Task: estimate the ML-r²SCAN+rVV10 shifted to the HSE06 gap result for Fr2Mg3Br8 in C2/m.
Answer: linear absorption coefficient (direct transitions, 589 nm) 0.0 per μm

Task: estimate the ML-r²SCAN+rVV10 result for Y6TeSe5 in C2/m.
Answer: electronic density of states at the Fermi level N(EF) 0.439 per eV per atom